# Predictions of a model fitted to DFT for possibly hypothetical materials (not calculations)

compound & theory & remark & n-type Schottky barrier [eV] \\
\hline
Ti (0001) (P63/mmc)/Ta2O5 (110) (C2/c) interface & ML-r²SCAN+rVV10 with HSE06 band edges & this method failed a lab check & 0.35 \\